Surrogate-model predictions

Calculations on the N_O-Ga_O complex in beta-gallium sesquioxide with ML-estimated HSE06 yield a binding energy (n-type limit, EF = Ec, > 0 is attractive) of 0.23 eV.
Calculations on the C_i-Vac_Zr complex in monoclinic zirconium(IV) oxide with estimated HSE06 yield a binding energy (Vac_Zr^-2 + C_i^+4 → (Vac_Zr-C_i)^+2, > 0 is attractive) of 5.01 eV.
Calculations on In on Si's site next to Mg on Si's site in diamond cubic Si in Fd-3m with estimated HSE06 yield a binding energy (In_Si^-1 + Mg_Si^0 → (In_Si-Mg_Si)^-1, > 0 is attractive) of 1.22 eV.
With ML-estimated HSE06, we obtain for the Cu_i-P_Zr complex in ordered Hf0.5Zr0.5O2 in Pc (alloy in an ordered configuration) a binding energy (neutral defects, > 0 is attractive) of 2.38 eV.
Calculations on the Nb_Hf-F_O complex in baddeleyite-type hafnium(IV) oxide with ML-predicted HSE06 yield a binding energy (F_O^-1 + Nb_Hf^-1 → (F_O-Nb_Hf)^-2, > 0 is attractive) of 0.27 eV.
With ML-HSE06, we obtain for the O_S-Cl_S complex in 2H-moly disulfide in P6_3/mmc a binding energy (Cl_S^+1 + O_S^0 → (Cl_S-O_S)^+1, > 0 is attractive) of 0.16 eV.
With ML-estimated HSE06, we obtain for Ag on Zn's site next to a vacancy of Se in zinc-blende ZnSe in F-43m a binding energy (Ag_Zn^-1 + Vac_Se^0 → (Ag_Zn-Vac_Se)^-1, > 0 is attractive) of 0.98 eV.
With surrogate HSE06, we obtain for the Fe_i-Sr_C complex in diamond (carbon) a binding energy (p-type limit, EF = Ev, > 0 is attractive) of 1.32 eV.
Calculations on the Ni_Ga-Mg_Ga complex in α-gallium mononitride with ML-estimated HSE06 yield a binding energy (Mg_Ga^-1 + Ni_Ga^-1 → (Mg_Ga-Ni_Ga)^-2, > 0 is attractive) of -0.43 eV.
With ML-predicted HSE06, we obtain for the Cl_i-Vac_O complex in A-type lanthanum sesquioxide a binding energy (Vac_O^+1 + Cl_i^-1 → (Vac_O-Cl_i)^0, > 0 is attractive) of 0.88 eV.
With ML-HSE06, we obtain for the Cl_i-C_Sr complex in antiferrodistortive strontium titanium trioxide a binding energy (C_Sr^+3 + Cl_i^+1 → (C_Sr-Cl_i)^+4, > 0 is attractive) of 0.85 eV.
Calculations on the Si_N-Br_N complex in beta-trisilicon tetranitride in P6_3/m with estimated HSE06 yield a binding energy (Br_N^-2 + Si_N^-1 → (Br_N-Si_N)^-3, > 0 is attractive) of 0.06 eV.
With ML-HSE06, we obtain for vanadium in an interstitial position neighboring Co in an interstitial position in 3C-carborundum in F-43m a binding energy (Co_i^+1 + vanadium_i^+2 → (Co_i-vanadium_i)^+3, > 0 is attractive) of -0.57 eV.
With ML-predicted HSE06, we obtain for the Vac_O-Zr_Ge complex in rutile germanium(IV) oxide in P4_2/mnm a binding energy (neutral defects, > 0 is attractive) of 0.04 eV.
With estimated HSE06, we obtain for the Si_As-F_As complex in zincblende gallium monoarsenide in F-43m a binding energy (F_As^0 + Si_As^-1 → (F_As-Si_As)^-1, > 0 is attractive) of 0.24 eV.
Calculations on the Sb_Sn-C_O complex in rutile tin(IV) oxide in P4_2/mnm with estimated HSE06 yield a binding energy (neutral defects, > 0 is attractive) of 1.65 eV.
With ML-estimated HSE06, we obtain for the Y_Zn-Sr_Ga complex in indium gallium zinc oxide in P2/m (alloy in an ordered configuration) a binding energy (p-type limit, EF = Ev, > 0 is attractive) of -0.1 eV.
With ML-predicted HSE06, we obtain for the Be_Al-Be_Al complex in α-aluminum(III) oxide a binding energy (Be_Al^0 + Be_Al^+1 → (Be_Al-Be_Al)^+1, > 0 is attractive) of 1.01 eV.
Calculations on the Zr_Ga-Zn_Ga complex in zincblende gallium monophosphide in F-43m with ML-estimated HSE06 yield a binding energy (Zn_Ga^-1 + Zr_Ga^+1 → (Zn_Ga-Zr_Ga)^0, > 0 is attractive) of 0.43 eV.
With estimated HSE06, we obtain for the Vac_Al-P_N complex in wurtzite aluminium nitride a binding energy (P_N^+2 + Vac_Al^+1 → (P_N-Vac_Al)^+3, > 0 is attractive) of 6.14 eV.
With estimated HSE06, we obtain for the Y_Si-Ga_Zr complex in zirconium(IV) silicate in I4_1/amd a binding energy (Ga_Zr^0 + Y_Si^0 → (Ga_Zr-Y_Si)^0, > 0 is attractive) of 1.53 eV.
Calculations on the P_O-Mg_In complex in cubic diindium trioxide with surrogate HSE06 yield a binding energy (Mg_In^-1 + P_O^+5 → (Mg_In-P_O)^+4, > 0 is attractive) of 2.93 eV.
With surrogate HSE06, we obtain for the Mn_i-Ge_W complex in 2H-tungsten(IV) sulfide in P6_3/mmc a binding energy (n-type limit, EF = Ec, > 0 is attractive) of 1.21 eV.
With ML-predicted HSE06, we obtain for the Si_Zn-Cl_O complex in wurtzite zinc monoxide in P6_3mc a binding energy (Cl_O^+1 + Si_Zn^+2 → (Cl_O-Si_Zn)^+3, > 0 is attractive) of -1.72 eV.
With surrogate HSE06, we obtain for the Cl_i-Vac_Ge complex in diamond-cubic germanium a binding energy (n-type limit, EF = Ec, > 0 is attractive) of 2.08 eV.
Calculations on the Sc_Ti-Nb_Ti complex in rutile (titanium(IV) oxide) with ML-HSE06 yield a binding energy (Nb_Ti^+1 + Sc_Ti^-1 → (Nb_Ti-Sc_Ti)^0, > 0 is attractive) of 0.02 eV.
With ML-estimated HSE06, we obtain for the Sc_Cd-C_Cd complex in sphalerite-type cadmium(II) telluride a binding energy (C_Cd^0 + Sc_Cd^+1 → (C_Cd-Sc_Cd)^+1, > 0 is attractive) of 0.28 eV.
Calculations on the Vac_B-Y_B complex in boron nitride in F-43m with estimated HSE06 yield a binding energy (Y_B^0 + Vac_B^-1 → (Y_B-Vac_B)^-1, > 0 is attractive) of 2.41 eV.
With ML-HSE06, we obtain for the Y_Ca-Ti_Ca complex in cubic calcium difluoride a binding energy (neutral defects, > 0 is attractive) of 0.63 eV.
With ML-predicted HSE06, we obtain for the Fe_Mg-Ag_Mg complex in periclase (magnesium monoxide) a binding energy (neutral defects, > 0 is attractive) of 1.73 eV.
With estimated HSE06, we obtain for the Li_i-As_O complex in quartz (silicon(IV) oxide) in P3_221 a binding energy (neutral defects, > 0 is attractive) of 5.06 eV.
With surrogate HSE06, we obtain for the S_O-Al_Si complex in zircon-type hafnium(IV) silicate a binding energy (Al_Si^+1 + S_O^+4 → (Al_Si-S_O)^+5, > 0 is attractive) of 3.14 eV.